Surrogate-model predictions

## β-Si3N4, substitutional Ga on the N sublattice paired with a Be_i interstitial
ML-HSE06 results
remark: shallow levels aren't counted
energy of the +4/+3 transition above the valence band top: 0.16 eV

## quartz-type GeO2, As on Ge's site next to Li on Ge's site
estimated HSE06 results
remark: shallow levels aren't counted
ε(-1/-2) − E_V: 2.87 eV

## HfSiO4 in I41/amd, Se-on-O substitution immediately neighbouring Cl substituting for O
ML-estimated HSE06 results
binding energy associated with Cl_O(+1) + Se_O(+4) → Cl_O–Se_O(+5): -0.82 eV

## orthorhombic Si2N2O, F interstitial in charge state +1
estimated r2SCAN results
rate-limiting migration barrier: 1.35 eV

## diamond cubic Si in Fd-3m, complex of one Cl atom in an interstitial position and a single Co interstitial at nearest-neighbour separation
ML-predicted HSE06 results
charge-neutral pair binding energy: 0.93 eV

## h-BN in P63/mmc, Si on N's site next to Zr on B's site
ML-predicted HSE06 results
remark: shallow levels aren't counted
ε(+1/0) above the valence band maximum: 1.88 eV

## Hf0.5Zr0.5O2 in hafnia's polar orthorhombic form, with Hf and Zr in alternate (001) planes, W substituting for Zr immediately neighbouring an extra Mn atom between lattice sites
estimated HSE06 results
remark: shallow levels aren't counted
transition level above valence band (+6/+5): 1.14 eV

## o-HfO2 in Pca21, Na at a site normally held by Hf directly beside one Co atom in an interstitial position
estimated HSE06 results
binding energy for Na_Hf(-3) + Co_i(+2) → Na_Hf–Co_i(-1): 1.98 eV

## anatase TiO2 in I41/amd, N_O-N_i pair
ML-HSE06 results
binding energy (positive if they attract) (N_O(0) + N_i(+2) → N_O–N_i(+2)): 1.69 eV

## cubic GaP, substitutional Se on the P site and one Be atom in an interstitial position on neighbouring sites
estimated HSE06 results
remark: shallow levels aren't counted
+3/+1 level, VBM-referenced: 0.6 eV

## InGaZnO4 in P2/m, Be on In's site next to Hf on In's site, an ordered alloy
ML-predicted HSE06 results
binding energy for Be_In(0) + Hf_In(+1) → Be_In–Hf_In(+1): 0.19 eV

## 4H-SiC in P63mc, B on Si's site next to Pt on C's site
ML-estimated HSE06 results
binding energy (attraction positive) for B_Si(-1) + Pt_C(-1) → B_Si–Pt_C(-2): 0.74 eV

## bixbyite Y2O3, substitutional Sb on the Y sublattice paired with substitutional Sr on the Y sublattice
ML-estimated HSE06 results
binding energy (attraction positive) for Sb_Y(+2) + Sr_Y(-1) → Sb_Y–Sr_Y(+1): 0.72 eV

## wurtzite GaN, Co atom at an interstitial site beside a Te atom occupying a N site
ML-predicted HSE06 results
binding energy (attraction positive) for Te_N(+1) + Co_i(+2) → Te_N–Co_i(+3): -0.9 eV

## ZB InP, Ga_P-Ti_In pair
surrogate HSE06 results
remark: shallow levels aren't counted
transition level below conduction band (+1/0): 0.83 eV

## rutile SnO2 in P42/mnm, Mn on the Sn sublattice directly beside Ta on the Sn sublattice
ML-estimated HSE06 results
remark: shallow levels aren't counted
energy of the +2/+1 transition above the valence band top: 0.64 eV

## MoS2, interstitial O atom, q = -2, bulk 2H
ML-r2SCAN results
diffusion barrier: 1.59 eV

## fluorite CaF2, N_i defect next to the Be-on-Ca substitution
ML-predicted HSE06 results
remark: shallow levels aren't counted
transition level above valence band (+4/+3): 0.17 eV

## bixbyite In2O3, substitutional lithium on the indium sublattice beside substitutional aluminum on the indium sublattice
surrogate HSE06 results
remark: shallow levels aren't counted
location of ε(0/-1) above the valence band edge: 1.1 eV

## α-Al2O3, complex of a C_O substitution and Ta on the Al site
ML-predicted HSE06 results
remark: shallow levels aren't counted
+5/+4 charge-state transition energy above the VBM: 1.36 eV

## alpha-quartz SiO2 in P3221, B_Si-Sr_Si pair
surrogate HSE06 results
remark: shallow levels aren't counted
ε(-1/-2) referenced to the valence band edge: 3.55 eV

## ZrO2, -2 state of Si(O) diffusing via V(O), monoclinic
ML-predicted HSE06 results
long-range migration barrier: 3.03 eV

## zircon, ZrSiO4, K_i defect paired with the K-on-Zr substitution at nearest-neighbour distance
ML-estimated HSE06 results
remark: shallow levels aren't counted
0/-2 level relative to the VBM: 1.55 eV

## germanium, interstitially diffusing Si with charge -2
ML-estimated HSE06 results
migration barrier: 0.81 eV